According to an ML model of a dielectric-dependent hybrid + spin-orbit coupling, the lanthanum gallate/SrZr₀.₇₅Ti₀.₂₅O₃ interface grown on Sr₀.₅Pb₀.₅Hf₀.₇₅Ti₀.₂₅O₃(001) (remark: this method failed a lab check) has an Ec(SrZr₀.₇₅Ti₀.₂₅O₃) - Ec(LaGaO₃) of -0.89 eV.
At the ML-DFT (r2SCAN) level, Rh₇Pt₂ intermetallic in Pmc2₁ shows a ρ(300 K) of 12.0 uOhm cm.